Estimated by a model fitted to DFT

Task: estimate the ML-predicted r2SCAN+rVV10 result for rhombohedral SrCN2(01-12)/cubic RuSi(110).
Answer: work of separation W_sep 0.9 J/m²

Q: What does ML-predicted r2SCAN+rVV10 give for fcc Co(110)/tetragonal Pr2O2Te(101) (remark: this method failed a lab check: work of separation)?
A: The work of separation W_sep is 1.5 J/m².

Q: What does ML-predicted r2SCAN+rVV10 give for Fd-3m HfMo2(110) on Fm-3m TaN(100)?
A: The work of separation W_sep is 3.6 J/m².

Q: What does ML-predicted r2SCAN+rVV10 give for orthorhombic SrRuO3(100)/C15 NdPt2(110)?
A: The work of separation W_sep is 3.6 J/m².